Estimated by a model fitted to DFT

orthorhombic Ni<sub>3</sub>B(010) deposited on fluorite-type HgF<sub>2</sub>(111) by ML-estimated r2SCAN+rVV10 (remark: this method failed a lab check: work of separation) => ideal work of separation 2.3 J m-2
fcc Th(111) deposited on cubic TiN(100) by ML-estimated r2SCAN+rVV10 => ideal work of separation 2.1 J m-2
I4/mmm ZrAl3(001) on P42/mnm IrO2(110) by ML-estimated r2SCAN+rVV10 => ideal work of separation 4.2 J m-2
Be(0001) on W5Si3(101) (W5Si3 structure) by ML-estimated r2SCAN+rVV10 (remark: this method has passed no lab check, and failed one on pairs that react) => ideal work of separation 3.4 J m-2
Pnnm NiSb2(010) on P4/nmm SnO(001) by ML-estimated r2SCAN+rVV10 (remark: this method failed a lab check: work of separation) => ideal work of separation 0.4 J m-2
Ga(010) in contact with NaCl(001) by ML-estimated r2SCAN+rVV10 (remark: this method failed a lab check: a work of adhesion's change between two substrates) => ideal work of separation 0.3 J m-2
R-3c FeBO3(10-14) on Fm-3m RbCl(100) by ML-estimated r2SCAN+rVV10 => ideal work of separation 0.4 J m-2
trigonal Ti<sub>6</sub>O(0001) deposited on bcc V(110) by ML-estimated r2SCAN+rVV10 => ideal work of separation 5 J m-2
orthorhombic CoB(001) deposited on cubic MgAu(110) by ML-estimated r2SCAN+rVV10 => ideal work of separation 2.7 J m-2
cubic Pd<sub>3</sub>Sn(100) deposited on cubic LaPd<sub>3</sub>(110) by ML-estimated r2SCAN+rVV10 => ideal work of separation 3.1 J m-2
orthorhombic YGe<sub>3</sub>(021) deposited on rhombohedral Ni<sub>3</sub>S<sub>2</sub>(01-12) by ML-estimated r2SCAN+rVV10 => ideal work of separation 2.3 J m-2
P63/mmc Ru2B3(10-10) on P6/mmm TiB2(10-12) by ML-estimated r2SCAN+rVV10 => ideal work of separation 4.9 J m-2